Approximate values from a learned model for materials that may not exist.

[ML-r2SCAN] La7Bi14Te6Pd5 (P63/mmc): plasma energy ħω_p = 2.09 eV
[ML-r2SCAN] orthorhombic Hf-Nb-In compound Hf3Nb2In3 (Immm): plasma energy ħω_p = 3.13 eV
[ML-r2SCAN] Ca2Y2SiGe2As (P-3m1): plasma energy ħω_p = 3.06 eV
[ML-r2SCAN] Sc5Ni2 (R-3): plasma energy ħω_p = 1.50 eV
[ML-r2SCAN] tetragonal As2Ca3Ga2Hf18Mg5 (P4/mmm): plasma energy ħω_p = 2.39 eV
[ML-r2SCAN] Ti4Mn3Fe3Ni2 (P-6m2): plasma energy ħω_p = 2.34 eV
[ML-r2SCAN] monoclinic Au-In-Sn compound AuIn6Sn2 (C2/m): plasma energy ħω_p = 6.26 eV
[ML-r2SCAN] monoclinic Cu-Au-Ga compound Cu2Au6Ga (Cm): plasma energy ħω_p = 6.52 eV
[ML-r2SCAN] tetragonal Pt-Cu-Zn compound PtCu2Zn4 (I4/mmm): plasma energy ħω_p = 6.54 eV
[ML-r2SCAN] monoclinic Hf-Al-Zn compound Hf5Al10Zn21 (C2/m): plasma energy ħω_p = 3.30 eV
[ML-r2SCAN] hexagonal Pr-In-Ag compound Pr12In5Ag15 (P-62m): plasma energy ħω_p = 2.27 eV
[ML-r2SCAN+rVV10, from the Fermi surface] trigonal Ho4SeTe3 (P-3m1): mean intraband plasma frequency = 2.56 eV
[ML-r2SCAN] Ba5Ge2Sb (I4/mcm): plasma energy ħω_p = 0.30 eV
[ML-r2SCAN] tetragonal AsP4Y5 (I4/m): plasma energy ħω_p = 1.71 eV
[ML-r2SCAN] monoclinic strontium gallium silicide (SrGa3Si) (C2/m): plasma energy ħω_p = 4.57 eV
[ML-r2SCAN] Mg3TiCo4Ni4Rh4 (R3m): plasma energy ħω_p = 3.59 eV
[ML-r2SCAN+rVV10] rhombohedral Pd9S10Sc8Se5 (R-3m): plasma energy ħω_p = 1.91 eV
[ML-r2SCAN] DyIn8CuW6 (I-4): plasma energy ħω_p = 2.00 eV
[ML-r2SCAN] Ca7Pt3 (P63mc): plasma energy ħω_p = 2.13 eV
[ML-r2SCAN] monoclinic Sc-Pd-Al compound ScPd4Al (C2/m): plasma energy ħω_p = 5.01 eV
[ML-r2SCAN] tetragonal Sr-Zr-Nb-Ir compound SrZrNbIr2 (I-4m2): plasma energy ħω_p = 3.38 eV
[ML-r2SCAN+rVV10] hexagonal sodium nickel tin telluride (NaNi2SnTe2) (P-6m2): plasma energy ħω_p = 3.39 eV
[ML-r2SCAN] tetragonal Sc-Cu-Ir-Ru compound Sc9Cu12Ir3Ru4 (P4/mmm): plasma energy ħω_p = 3.07 eV
[ML-r2SCAN] orthorhombic Fe-Ni-Pd compound Fe3Ni3Pd2 (Pmmm): plasma energy ħω_p = 5.94 eV